crystal	space group	case	method	remark	result
AuIn$_2$(111)/ML WSSe (S side down) junction	-	-	ML-r2SCAN+rVV10 with HSE06 band edges	this method failed a lab check	electron barrier 0.42 eV
Mg$_2$Sn$_3$O$_8$	No. 12	-	ML-hybrid DFT (HSE06)	-	electronic permittivity 3.31
CrW$_2$N$_6$	No. 148	-	ML-hybrid DFT (HSE06)	-	predicted band gap 0.87 eV
AsSCl	No. 14	-	ML-r2SCAN+rVV10	-	hole mass 1.59 m_e
Sr$_2$(CN$_2$)Cl$_2$	No. 12	-	ML-r2SCAN+rVV10	-	hole mass 3.9 m_e
Dy$_2$MgTiO$_6$	No. 14	-	ML-hybrid DFT (HSE06)	-	static permittivity 23.4
NaMoP$_2$O$_7$	No. 14	for T = 300 K	ML-DFT (r2SCAN)	-	isotopically pure lattice thermal conductivity 1.78 W/(m K)
Ta$_{0.8}$Mg$_{0.2}$O$_{2.2}$ on top of ML MoTe$_2$	-	-	ML-r2SCAN with hybrid band edges	a learned potential made the glass; this method failed a lab check	electron barrier 0.83 eV
Pd$_2$BiPo(11$\bar{2}$0) slab	No. 187	-	ML-DFT (r2SCAN)	-	surface energy 0.67 J/m²
Nb$_3$TcIrPt$_3$	No. 137	-	ML-DFT (r2SCAN)	-	resistivity at 300 K 22.3 μΩ cm
a-TiO$_2$–Nb$_2$O$_5$–B$_2$O$_3$ (61.1 mol% TiO$_2$, 20.8 mol% Nb$_2$O$_5$, 18.1 mol% B$_2$O$_3$)	-	-	ML-r2SCAN+rVV10	a learned potential made the glass	Young's modulus 83 GPa
YBi2AlO6	R3	-	ML-r2SCAN+U	without LO-TO splitting	top optical phonon 666 cm⁻¹
interface of Sr$_{0.5}$Pb$_{0.5}$Zr$_{0.25}$Ti$_{0.75}$O$_3$ with BaZrO$_3$, strained to PbSnO$_3$ (001)	-	-	an ML model of a dielectric-dependent hybrid with spin–orbit coupling	this method failed a lab check	electron barrier from the first layer into the second 1.39 eV
Mg$_2$TbSbO$_6$	No. 146	-	ML-r2SCAN+U, with HSE06's ε∞	-	static permittivity 11.9
C$_7$Li$_5$PO$_5$Pb	No. 14	-	ML-r2SCAN+rVV10	-	hole mass 2.82 m_e
amorphous Zr30Zn29Sn27W14 oxide	-	-	ML-DFT (r2SCAN)	a learned potential made the glass	static dielectric constant 17.1
Zn$_5$In$_2$Te$_8$	No. 3	-	ML-r2SCAN+rVV10	-	mean electron mass 0.171 electron masses
PaFeRu$_2$(0 0 1) slab	No. 139	-	ML-DFT (r2SCAN)	-	surface energy 1.74 J/m²
Al$_2$O$_3$ covered by crystalline Zr	-	-	ML-DFT (r2SCAN)	a learned potential made the glass	unrelaxed work of separation 3.96 J/m²
TaSn$_2$/GaP(001) interface	-	-	ML-DFT (r2SCAN)	-	interface energy 0.94 J/m²
amorphous As25Se18Sb57	-	-	ML-hybrid DFT (HSE06)	a learned potential made the glass	predicted gap without tail states 1.29 eV
Pt(001)–NaTaO$_3$(001) (orthorhombic perovskite structure) interface	-	-	ML-r2SCAN+rVV10 with HSE06 band edges	-	electron barrier 0.96 eV
Re3Au	C2221	-	ML-DFT (PBEsol)	-	energy of formation 0.17 eV per atom
ZnO	F-43m	interstitial H	ML-hybrid DFT (HSE06)	further charges may be stable	transition level above valence band (+1/0) 2.40 eV